Surrogate-model predictions

According to surrogate HSE06, the Sn_Hf-Mn_i complex in monoclinic HfO2 (space group P21/c) has a binding energy (attraction positive) for Sn_Hf(-2) + Mn_i(0) → Sn_Hf–Mn_i(-2) of 0.44 eV.